Values estimated by a neural network for known or invented materials:

[ML-r2SCAN+rVV10 with HSE06 band edges] Ag3SbSe2Te2 [C2, monoclinic], O(Sb) center, in the growth that favours it most (remark: further charges may be stable): defect formation energy with E_F halfway between the VBM and CBM = 2.08 eV